A fitted model's guesses

Calculations on a Si1−xGex (x = 0.03125)/Si heterostructure, (001) orientation, at the in-plane lattice constant of AlP with ML-HSE06 + spin-orbit coupling (remark: this method failed a lab check) yield a CBO (Si − Si0.96875Ge0.03125) of -0.02 eV.
With ML-HSE06 + spin-orbit coupling, we obtain for a Si0.46875Ge0.4375Sn0.09375/Si heterostructure, (001) orientation, at the in-plane lattice constant of Si (remark: this method failed a lab check) a CBO (Si − Si0.46875Ge0.4375Sn0.09375) of -0.13 eV.
Calculations on a Si0.8125Ge0.09375Sn0.09375/Si heterostructure, (001) orientation, at the in-plane lattice constant of GaAs with ML-HSE06 + spin-orbit coupling (remark: this method failed a lab check) yield a CBO (Si − Si0.8125Ge0.09375Sn0.09375) of -0.28 eV.
With ML-HSE06 + spin-orbit coupling, we obtain for a Si1−xGex (x = 0.53125)/Si heterostructure, (110) orientation, at the in-plane lattice constant of Ge0.9375Sn0.0625 (remark: this method failed a lab check) a CBO (Si − Si0.46875Ge0.53125) of -0.27 eV.